ruthenium(0001)/orthorhombic perovskite-structured yttrium orthoaluminate (001) was studied in ML-r2SCAN+rVV10 with HSE06 band edges, where its electron barrier height equals 3.54 eV.